Estimates from a network trained on simulations for materials that may not exist (not simulated directly):

Crystal, Functional, Remark, Formation energy [eV/atom]
amorphous As40Se60, ML-r²SCAN+D3, a learned potential made the glass, 0.0
amorphous Si0.57La0.2Mg0.16Ta0.07O1.23N0.37, ML-r2SCAN, a learned potential made the glass, -2.6